Rough figures, taken from calculations and perturbed at random

approximate DFT-r2SCAN gives He interstitial migration in HfO<sub>2</sub> (space group Pca2<sub>1</sub>) (polar orthorhombic, q=0) a migration barrier height along [0 0 1] of 1.28 eV.